Estimates, from a fitted model

# ML-estimated band gap [electron-volts]; ML-estimated enthalpy of formation [eV per atom]; ML-estimated electronic dielectric constant; ML-estimated point of fusion [K]
In0.17Ga0.83As 1.16 -0.38 11.3 1320
Cs3Sb0.45Bi1.55Cl9 2.93 -1.6 3.54 930
ordered Na0.5Li0.5AsSe2 1.53 -0.62 8.0 689
Rb0.01Na0.99NbS2O7 3.51 -1.9 3.31 897
AsSeBr 2.02 -0.30 7.5 516
Tl0.9Na0.1CuPSe3 1.71 -0.30 8.0 787
Zn0.68Fe0.32S 2.19 -0.8 5.8 1572
B3 Ba10 Br3 O13 4.82 -3.0 3.31 1674
F18 Pd1 Rb4 Tc2 Zn1 2.34 -2.6 2.23 752
MgEuIn2Se5 1.93 -1.2 6.4 1257
Al0.5P0.39Ga0.5As0.61 2.13 -0.55 8.8 1616
Bi1 In2 O6 Tm1 2.86 -2.2 4.85 1758
Ge2 Lu3 Nd3 Se11 1.35 -1.7 9.3 1490
NaF0.8Cl0.2 9.22 -2.8 1.89 1191
Gd0.2Y0.8VO3 (space group Pnma) 1.56 -3.3 4.70 2404
La5Nb2Se12 0.82 -1.8 10.2 1794
B3 Mo2 O9 Sr1 (space group #15) 2.45 -2.5 3.49 1528
ScTa2BS5N2 1.68 -1.2 7.0 1528
Bi2 Br2 Mo1 O11 3.10 -0.75 4.73 801
Ce3 Dy2 Na2 O10 3.50 -3.4 4.13 1992
Dy1 In3 Se6 1.08 -1.0 8.6 1265
RhBi0.03S0.97O4F 2.29 -1.4 4.00 969
Ca1 O5 V1 Y1 3.04 -3.3 3.82 1758
B1 O8 Sm1 Ta2 4.43 -3.2 4.29 1889